KRh2P2 (I4/mmm); ML-r2SCAN; compression modulus 61 GPa
Na2CdSiTeSe3 (Cm), missing Na atom (V_Na); ML-HSE06 (remark: further charges may be stable); (0/-1) defect level above the top of the valence band 0.29 eV
CrVSO7 (P-1); ML-r2SCAN+U and HSE06; low-frequency dielectric constant 9.2
InxGa1−xAs (x = 0.3125)/InxGa1−xAs (x = 0.625) heterojunction on a (001) In0.625Al0.375As substrate; ML-HSE06 + spin-orbit coupling (remark: this method failed a lab check); barrier height for holes going from In0.3125Ga0.6875As to In0.625Ga0.375As 0.10 eV
Ba3P6O6N8 (P-3), Ba vacancy migration, ion charge: 2, path: the easiest; ML-r2SCAN on a learned potential's paths; migration barrier 2.12 eV
Ge3O4 (P42/mbc), interstitial Cu, in the growth that favours it most; ML-r2SCAN with HSE06 band edges (remark: further charges may be stable); midgap formation energy 2.08 eV
Cu2HgZnBr6 (R3); ML-r2SCAN+rVV10; CBM effective mass 0.30 m₀
GaNb3 (P2/m); ML-r2SCAN; estimated band gap 0.00 eV
Li2In6Co4Cu6Ir5 (P-6m2); ML-r2SCAN; elastic shear modulus 47.2 GPa
KAgAl2F8 (P-3); ML-r2SCAN+rVV10; CBM effective mass 0.65 m₀
2L-InOI; ML-r2SCAN+rVV10 (remark: this method failed a lab check); interfacial work of separation 0.227 J m-2
Sr3Hf2Ga6Ni7Ge3 (P4mm), (102) surface; ML-RPBE; ΔE_N (RPBE) -0.78 eV
BaHf2O5 (C2); ML-r2SCAN, quasi-harmonic to first order; mean linear thermal expansion coefficient at 300 K from r2SCAN 7.8 ppm/°C
Y2Cu2Sb (Cm), (001) surface; ML-RPBE; ΔE_N (RPBE) -1.19 eV
Al (P63/mmc), dilute Si solute; ML-r2SCAN; solution energy E_sol (elemental solute reference) 0.67 eV
amorphous Hf79Cr21 oxide; ML-r2SCAN+rVV10 (remark: a learned potential made the glass); mass per unit volume 8.36 g cm⁻³